ML-r2SCAN+U predicts that CsGaCr2O8 [C2/m] has a bulk modulus of 30 GPa.
ML-r2SCAN meta-GGA predicts that a (011) slab of actinium osmium tungsten oxide Ac₈OsW₇O₃₂ [#1] has a surface energy of 0.8 J/m2.